Rough figures, taken from calculations and perturbed at random

wurtzite aluminum nitride (#186), sulfur-magnesium pair (S_N–Mg_Al) by approximate HSE06 => binding energy (positive if they attract) (Mg_Al(-1) + S_N(+1) → Mg_Al–S_N(0)) 0.29 eV
HfZrO4 (Pc), Sc on Hf's site next to Y on Hf's site, an ordered alloy by approximate HSE06 (remark: the host may rearrange around Sc_Hf–Y_Hf(+1); the host may rearrange around Sc_Hf(+1)) => binding energy (positive if they attract) (Sc_Hf(+1) + Y_Hf(0) → Sc_Hf–Y_Hf(+1)) 0.76 eV
diamond cubic silicon (#227), sulfur-sulfur pair (S_Si–S_Si) by approximate HSE06 => binding energy (positive if they attract) (Fermi level at the valence band's top) 1.15 eV
zinc-blende gallium phosphide, phosphorus–gallium divacancy (V_P–V_Ga) by approximate HSE06 (remark: v_Ga can rearrange into a lower defect; v_P can rearrange into a lower defect) => binding energy (positive if they attract) (v_Ga(-2) + v_P(-1) → v_Ga–v_P(-3)) 1.75 eV